Machine-learning estimates, not calculations

surrogate HSE run on 4H-carborundum, pair made of a beryllium dopant on a carbon site and a titanium dopant on a silicon site (remark: shallow levels aren't counted) finished: (1+/0) charge transition level above the VBM = 0.38 eV
ML-HSE run on alpha-quartz silicon(IV) oxide, pair made of an iodine dopant on an oxygen site and a niobium dopant on a silicon site (remark: shallow levels aren't counted) finished: (2+/1+) charge transition level above the VBM = 3.01 eV
ML-HSE run on hafnium zirconate (HfZrO4) (#7), pair made of a zinc dopant on a zirconium site and interstitial copper, alloy with ordered site occupancy finished: association energy for Zn_Zr′′ + Cu_i^• -> (Zn_Zr–Cu_i)′ (positive = bound) = 1.04 eV
ML-HSE run on monoclinic zirconium(IV) oxide (#14), pair made of a tungsten dopant on a zirconium site and interstitial fluorine finished: association energy for W_Zr^•• + F_i^× -> (W_Zr–F_i)^•• (positive = bound) = -0.01 eV
estimated HSE run on monoclinic HfO2 (P21/c), Te on O's site next to a vacancy of Hf (remark: shallow levels aren't counted) finished: (4+/2+) charge transition level above the VBM = 1.59 eV
ML-predicted HSE run on diamond cubic elemental silicon (#227), pair made of interstitial manganese and interstitial nickel finished: association energy for Mn_i^•• + Ni_i^× -> (Mn_i–Ni_i)^•• (positive = bound) = 0.22 eV
estimated HSE run on wurtzite GaN (P63mc), As on Ga's site next to interstitial Ni finished: association energy for n-type limit, EF = Ec (positive = bound) = 0.71 eV
estimated HSE run on α-aluminum(III) oxide (#167), pair made of an oxygen vacancy and interstitial sodium finished: association energy for V_O^× + Na_i′ -> (V_O–Na_i)′ (positive = bound) = 2.51 eV
ML-estimated r²SCAN run on β-gallium sesquioxide (#12), interstitial chromium diffusion, singly positive finished: migration barrier = 0.3 eV
ML-predicted HSE run on zinc blende gallium monoarsenide, pair made of a selenium dopant on an arsenic site and interstitial sodium finished: association energy for n-type limit, EF = Ec (positive = bound) = -0.06 eV
estimated HSE run on bixbyite diindium trioxide (#206), pair made of a rhenium dopant on an indium site and interstitial lithium finished: association energy for n-type limit, EF = Ec (positive = bound) = -0.17 eV
surrogate HSE run on wurtzite zinc monoxide (#186), pair made of an arsenic dopant on an oxygen site and a selenium dopant on an oxygen site finished: association energy for As_O^• + Se_O^• -> (As_O–Se_O)^•• (positive = bound) = 1.06 eV
ML-predicted HSE run on antiferrodistortive strontium titanium trioxide, pair made of a carbon dopant on an oxygen site and a strontium vacancy (remark: shallow levels aren't counted) finished: (4+/2+) charge transition level above the VBM = 2.02 eV
ML-predicted HSE run on rutile tin(IV) oxide (#136), pair made of a gallium dopant on a tin site and a germanium dopant on a tin site finished: association energy for Ga_Sn^• + Ge_Sn^× -> (Ga_Sn–Ge_Sn)^• (positive = bound) = 0.25 eV